Estimates, from a fitted model

For each compound: ML-estimated bulk modulus K [GPa]; ML-estimated mean atomic volume [Å³]; ML-estimated Debye temperature Θ_D [K]; ML-estimated formation enthalpy per atom [eV/atom]
Cr₂Li₂O₇ = 31.1 12.5 360 -1.90
AlHf₆N₄Si = 209 13.8 403 -1.47
Ag₂O₃Sr = 75 14.8 268 -1.11
Mg₀.₈₆Ca₀.₁₄O = 150 10.0 838 -3.12
BaFe₅O₁₂Te₂ = 97 13.5 372 -1.73
HoInO₃ = 167 13.9 407 -2.93
Ca₀.₉₉Sr₀.₀₂Sn₁.₀₁Fe₀.₀₁Si₀.₉₈O₅ = 120 12.2 513 -2.84
BaCdS₆Si₂ = 36.9 24 258 -1.23
Cd₃In₆Se₁₆Sn₂ = 32.6 28 178 -0.60
AlN₃Zr₄ = 195 14.1 540 -1.58
Na0.7Sr0.46Mg0.3Ti0.54Si2O6 = 99 12.1 589 -3.11
O₃SeY = 94 14.1 372 -2.48
GdPd3B0.33Si0.11 = 146 16.2 249 -0.81
Cu₅EuPt₆Sr = 147 16.4 258 -0.44
C2/m CsAg3(IrO3)2 = 87 15.6 197 -0.73
In₄LiO₈Sc = 149 12.4 433 -2.30